Within ML-r2SCAN+rVV10, MgZnCo$_3$IrS$_8$ (space group P3) is found to have a predicted least direct gap slope with log volume of 0.44 eV.

AlSNO (space group P21) was studied in ML-r2SCAN+rVV10, where its predicted least direct gap slope with log volume equals 0.24 eV.

Within ML-r2SCAN+rVV10, KBSe4 (space group C2/c) is found to have a predicted least direct gap slope with log volume of 0.75 eV.

Within ML-r2SCAN meta-GGA, Cr$_3$Sc$_2$Ga$_3$O$_{12}$ (space group Ia-3d) is found to have a predicted least direct gap slope with log volume of -2.01 eV.

Within ML-r2SCAN meta-GGA, Nd2FeZrO6 (space group R-3) (remark: 4f levels left out) is found to have a predicted least direct gap slope with log volume of 3.61 eV.

Within ML-r2SCAN meta-GGA, RaEr2Si3O10 (space group P21/m) (remark: 4f levels left out) is found to have a predicted least direct gap slope with log volume of -5.32 eV.

Ba2ReO5 (space group P-1) was studied in ML-r2SCAN+rVV10, where its predicted least direct gap slope with log volume equals 0.47 eV.

Within ML-r2SCAN meta-GGA, Gd$_2$ScCrS$_6$ (space group P2$_1$/c) is found to have a predicted least direct gap slope with log volume of -0.71 eV.

C5H9N2O8Gd (space group P2) was studied in ML-r2SCAN+rVV10, where its predicted least direct gap slope with log volume equals -1.18 eV.

Al2SiGeP4O16 (space group P21/m) was studied in ML-r2SCAN+U, where its predicted least direct gap slope with log volume equals -1.38 eV.

Within ML-r2SCAN+U+rVV10, manganese trichloride (space group P-1) is found to have a predicted least direct gap slope with log volume of 1.33 eV.

Within ML-r2SCAN meta-GGA, Ti$_3$O$_3$N$_2$ (space group R3m) is found to have a predicted least direct gap slope with log volume of -0.91 eV.

Rb2Al2B2Mo4O16(OH)2 (space group P-1) was studied in ML-r2SCAN meta-GGA, where its predicted least direct gap slope with log volume equals -0.24 eV.

Mg$_{14}$Sc$_7$Zn$_2$P$_8$IrO$_{48}$ (space group P-1) was studied in ML-r2SCAN meta-GGA, where its predicted least direct gap slope with log volume equals -1.59 eV.

BaSrAlNbO6 (space group P21) was studied in ML-r2SCAN meta-GGA, where its predicted least direct gap slope with log volume equals -2.22 eV.

Within ML-r2SCAN+U, Rb2AgMnF6 (space group I4/mmm) is found to have a predicted least direct gap slope with log volume of 3.31 eV.